Machine-learning estimates, not calculations

Im-3m Na(110) on I4/mcm W5Si3(101)
functional: surrogate r2SCAN+rVV10
work of separation (WoS): 1.49 J/m^2